Read every value below as a machine-learned estimate of what the stated method would give, not as a calculation or measurement. Some random noise has been added.

The entry for interstitial Ru at the Si(110) face beneath a layer of Pb (fcc) (remark: an idealized interface) records the ML-estimated r2SCAN segregation energy (negative when the best interface site is more stable than a site inside the semiconductor) as -1.2 eV.
The ML-estimated r2SCAN prediction for the work of separation after relaxation of the Pd(111)/VB(111) (CrB structure) junction incorporating 10.5 atoms of O per square nanometre (remark: not checked against measurements) is 0.6 J/m².
The value we adopt for the ML-estimated r2SCAN relaxed adhesion energy (work per area to split the interface, minimized over which surface keeps the impurity) of an overlayer of Ag(001) on polar orthorhombic hafnia-type HfO2(210) with a sheet density of 3.5e14 O atoms per cm² at the buried interface (remark: not checked against measurements) is about 1.2 J/m2.
The value we adopt for the ML-estimated HSE06 pair binding energy (neutral charge states, negative if unbound) of Ca substituting for Ge in the first coordination shell of a substitutional Re atom in germanium is 1.6 eV.
In this work, the defect binding energy (pair and separate parts all uncharged, positive means bound) for monolayer MoSe2 containing a single Se vacancy and Pt at a site normally held by Mo as nearest neighbours at the ML-estimated HSE06 level is 2.3 eV.
We report the ML-estimated HSE06 pairing energy (isolated neutral defects minus neutral pair, positive if bound) for the 1NN complex of the Ni_i defect with the Co interstitial in AlAs (F-43m) as 1.1 eV.
Note on interstitial Zn held at a monovacancy with four S substituted in its first shell in Ge: sequential binding energy (energy with which the preformed neutral cluster holds one further neutral interstitial) with ML-estimated HSE06 is 1.5 eV.
Our ML-estimated HSE06 estimate of the pair binding energy for the nearest-neighbour pair of Ge at a site normally held by W and the S adatom in monolayer WSe2 (remark: all defects neutral) is 0.52 eV.
What does ML-estimated r2SCAN give for the segregation energy (final minus initial energy as the dopant leaves the semiconductor interior for the best interface site) of the Be-on-Ge substitution at the boundary between Ge(110) and a film of ZrZn (remark: an idealized interface)? -1.61 eV.
ML-estimated r2SCAN predicts the work of separation for Sb(0001) on Si-ended FeSi-type CoSi(111) with F at 1.11 monolayer coverage where the two meet (remark: not checked against measurements) to be 0.2 J/m².
Within the ML-estimated HSE06 approximation, the incremental interstitial binding energy for the dopant-decorated vacancy Sb2V in germanium with the Li_i defect attached (remark: all defects neutral) takes the value about 1.0 eV.
Question: For the N3CV complex in Ge, what is the total neutral-cluster binding energy in ML-estimated HSE06? Answer: 5.44 eV.
